A fitted model's guesses for real and hypothetical materials (not calculations)

We ran ML-r2SCAN+rVV10 on the LaOF(001)/ZrGe2(021) interface (remark: this method failed a lab check) and found that its W_sep is 1.0 J/m^2.
When selenium diffusing interstitially in SiSe2 (silicon diselenide) (space group #140) (path: the easiest) is calculated with ML-HSE06 on a learned potential's paths, the migration barrier is 0.5 eV.
When O5H5Cl2N3 (space group P-62m) is calculated with ML-r2SCAN+rVV10, the effective mass of a hole (m*h) is 6 m₀.
When In0.6875Ga0.3125As/AlSb on InP(001) is calculated with ML-HSE06 with spin–orbit coupling (remark: this method failed a lab check), the VBO (first layer − the second layer) is -0.4 eV.
We ran ML-r2SCAN+U on majindeite (Mg2Mo3O8) and found that its low-frequency dielectric constant is 12.
We ran ML-HSE on Ni8Rh15VO32 (space group #8) and found that its clamped-ion dielectric permittivity ε(∞) is 6.2.
We ran ML-r2SCAN+rVV10 with HSE06 band edges on a tellurium-site vacancy in Ag3TaTe4 (space group #215) (remark: further charges may be stable) and found that its (+1/0) defect level above the top of the valence band is 0.1 eV.
When a (001)-oriented Rb2AgTaSe4 surface (space group #70) is calculated with ML-r2SCAN+rVV10, the surface energy is 0.2 J/m^2.
We ran ML-r2SCAN with HSE06's shift on Se0.47Pb0.28Ge0.21Sb0.04 glass (remark: a learned potential made the glass; this method failed a lab check) and found that its predicted Tauc gap is 1.1 eV.
We ran ML-DD-r2SCANH with spin-orbit coupling on Hf3CO8 (space group P-1) and found that its predicted Eg is 6.7 eV.
We ran ML-r²SCAN on tantalum containing dissolved iron at 750 kelvin and found that its Gibbs free energy of grain boundary segregation is -0.9 eV.
We ran ML-r²SCAN on Be on GaP(110) and found that its areal energy density of the interface is 1.7 J/m^2.